Properties predicted by machine learning:

Ba₀.₅Pb₀.₅Hf₀.₇₅Sn₀.₂₅O₃/SrSnO₃, coherently strained to (001)-oriented BaTiO₃ was studied in an ML model of a dielectric-dependent hybrid+SOC (remark: this method failed a lab check), where its conduction-band offset (second layer minus the first layer) equals -0.8 eV.